# Surrogate-model predictions

- cubic LaN [Fm-3m, no. 225], (100) slab: ML-r2SCAN ionization energy 2.8 eV
- rhombohedral Ra₂ZrTiB₄O₁₂ [R-3, no. 148], (10-14) slab: ML-r2SCAN ionization energy 5.9 eV
- triclinic C₁₂H₇BrN₂O₂S [P-1, no. 2], (001) slab: ML-r²SCAN+rVV10 ionization energy 5.6 eV
- SnIBr [Pnma], (011) surface: ML-r²SCAN+rVV10 ionization energy 6.3 eV
- orthorhombic C₇H₇NO₄ [Pna2₁, no. 33], (010) slab: ML-r2SCAN ionization energy 6.1 eV
- tetragonal Ga₃CuAs₂Te₂ [P-4m2, no. 115], (001) slab: ML-r2SCAN ionization energy 5.1 eV
- FrNpTe2 [P63/mmc], (10-12) surface: ML-r²SCAN+rVV10 ionization energy 3.5 eV
- C15H12Ag2N4O6S [P-1], (1-10) surface: ML-r2SCAN ionization energy 5.4 eV
- trigonal Sb₄Tc₂O₁₇ [P321, no. 150], (10-10) slab: ML-r2SCAN ionization energy 8.5 eV
- monoclinic La₂S₂O₉ [P2₁/c, no. 14], (110) slab: ML-r2SCAN ionization energy 7.4 eV
- NaCaAs [Pnma], (210) surface: ML-r²SCAN+rVV10 ionization energy 4.0 eV
- BeSiN2 [Pmc21], (210) surface: ML-r2SCAN ionization energy 6.3 eV
- K2Ti2O5 [C2/m], (001) surface: ML-r2SCAN ionization energy 5.3 eV
- Y2Sc4Se9 [P-3c1], (0001) surface: ML-r2SCAN ionization energy 6.7 eV
- orthorhombic ScCuCaSe₃ [Cmcm, no. 63], (130) slab: ML-r2SCAN ionization energy 4.5 eV
- ScGa2N3 [Pnma], (101) surface: ML-r2SCAN ionization energy 4.8 eV